Surrogate-model predictions

ML-HSE06 predicts that Ta at a W site beside a Li_W substitution in tungstenite (WS2) (P63/mmc) has a binding energy associated with Li_W(0) + Ta_W(-1) + h⁺ → Li_W–Ta_W(0) of 0.49 eV.
ML-HSE06 gives a nearest-neighbor pair of Fe at a Zn site and substitutional C on the Zn sublattice in sphalerite ZnSe a binding energy (attraction positive) for C_Zn(-2) + Fe_Zn(0) → C_Zn–Fe_Zn(-2) of 0.33 eV.
ML-HSE06 predicts that the Be_Si-Sn_Si complex in 4H-SiC (P63mc) (remark: shallow levels aren't counted) has a ε(0/-1) referenced to the valence band edge of 0.44 eV.
ML-HSE06 predicts that the O_Hf-Li_i pair in HfO2 (Pca21) has an association energy for O_Hf(-1) + Li_i(+1) → O_Hf–Li_i(0) of 1.36 eV.